Surrogate-model predictions

Y4C5 (010) on top of Y2C (0001)
functional: surrogate r²SCAN+rVV10
work of separation: 2.83 J/m²

cubic TaN (100) on top of OsAl2 (101)
functional: surrogate r²SCAN+rVV10
remark: this method failed a lab check: work of separation
work of separation: 3.41 J/m²

Fm-3m La(111) on Im-3m Nb(100)
functional: surrogate r²SCAN+rVV10
work of separation: 2.78 J/m²

Pt2Si (100) on top of Ba3As2O8 (0001)
functional: surrogate r²SCAN+rVV10
remark: this method failed a lab check: work of separation
work of separation: 0.45 J/m²

Ta2N (10-10) on top of LaFeO3 (110)
functional: surrogate r²SCAN+rVV10
remark: this method failed a lab check: work of separation
work of separation: 2.6 J/m²

CuPd(110) on Ti-ended Ti2SnC(0001) (211 MAX structure)
functional: surrogate r²SCAN+rVV10
remark: this method has passed no lab check, and failed one on pairs that react
work of separation: 4.64 J/m²

Pd3Te2 (021) on top of TiGa3 (101)
functional: surrogate r²SCAN+rVV10
work of separation: 2.45 J/m²

TbMg (111) on top of TaC (100)
functional: surrogate r²SCAN+rVV10
work of separation: 2.06 J/m²

I4/mmm CaO2(001) on P42/mnm MgF2(100)
functional: surrogate r²SCAN+rVV10
work of separation: 0.27 J/m²

Pm-3m ScRh3(111) on P63/mmc MoTe2(0001)
functional: surrogate r²SCAN+rVV10
remark: this method failed a lab check: work of separation
work of separation: 1.59 J/m²

IrGe (001) on top of MgPd (100)
functional: surrogate r²SCAN+rVV10
work of separation: 2.93 J/m²

Zr (0001) on top of NdScO3 (100)
functional: surrogate r²SCAN+rVV10
remark: this method failed a lab check: work of separation
work of separation: 2.31 J/m²